ML estimates for materials that may not exist

InSc2AsTe3 [P21/m] by ML-r2SCAN+rVV10 -> Young's modulus 57 GPa